# Estimates from a network trained on simulations for possibly hypothetical materials (not simulated directly)

C14H13ClO4 (space group P-1) / ML-r2SCAN+rVV10 / formation energy: -0.26 eV per atom